crystal & symmetry & case & method & result \\
\hline
Ni9 O13 Zn2 & C2/m, #12 & (001) face & ML-r2SCAN meta-GGA & adsorption energy of H by r2SCAN -1.8 eV \\
sodium hexahydroxyplatinate & P$\bar{3}$, #147 & - & ML-r2SCAN+rVV10 & electron effective mass 1.6 electron masses \\